Surrogate-model predictions

1. film of rubidium tetrafluoroaluminate (100) on Cs2HgO2 (110): ML-r2SCAN+rVV10 work of separation 0.41 J/m²